Estimates, from a fitted model

Columns: ML-estimated atomic volume [Å³]; ML-estimated indentation hardness [GPa]; ML-estimated enthalpy of formation [eV/atom]; ML-estimated Debye temperature [K]
Sr0.67Ca0.33RuO3 is 11.90 11 -2.07 440
Y6BBr10 is 29.0 1.9 -1.84 190
Sr3AlP3 is 26.7 4.0 -1.21 310
C2SmCo is 12.67 11 -0.37 470
Ba9Sb2AsN3 is 32.3 2.2 -1.01 160
AgScPbS3 is 21.3 1.6 -1.10 230
ordered PbS2.5Se0.5 is 24.2 1.0 -0.32 180
Na2TlAs6N3O7 is 16.30 2.1 -0.95 270
SrIr2S4 (Pnma) is 18.91 5.1 -0.94 280
Rb2AlGe3S6 is 26.8 1.5 -0.91 200
ordered Mg0.5Cd1.5PbO4 is 12.95 5.5 -1.45 320
KLi5Mg8O11 is 10.30 6.0 -2.66 740
BeCd2S3 is 20.7 2.2 -0.88 280
K2O8Si3Zn is 14.41 5.9 -2.83 460
Pd2SrF6 is 15.15 2.8 -2.48 270
Mg2Ge3O8 is 10.37 10 -2.38 600